Estimates, from a fitted model

# ML-estimated bulk modulus [GPa]; ML-estimated Young's modulus [GPa]; ML-estimated Debye temperature [K]; ML-estimated atomic volume Ω [Å³ per atom]
KTe2Sb 24.1 33.5 160 35.5
Zr2SSi 141 200 450 18.09
As0.08P0.92 26.3 52 300 20.2
SiPO4 47.1 96 540 12.46
LaBrO4 67 75 320 15.50
Ta2SnN (space group P6_3/mmc, hexagonal) 205 192 270 15.06
YNO3 74 82 390 12.56
Tb4GeLa 46.2 63 190 29.8
SnCuGe2O6 87 99 390 13.14
TiSiO4 173 241 730 10.76
TiNbNiC 199 260 460 12.56
F2 4.01 8.9 160 15.15
Eu2Pd5Si4 113 129 260 17.31
Y6Mg3TiSi7 85 152 450 20.6
LiSr2Cd2N3 75 113 340 16.38
LaMn0.2Ga0.8O3 170 193 450 12.10
SrDyCoO4 142 186 430 12.58
AsMn2O5 100 103 420 12.32
PtOs 329 430 360 14.34
Ir0.39Rh0.61 302 441 460 13.87
HgS0.1Se0.9 (space group F-43m) 56 38.4 150 27.7
Mn4Al12Si2Ge3S20 56 77 370 20.2
LaPd2 108 99 220 19.66
SrNi2 (space group Fd-3m, cubic) 85 84 250 16.92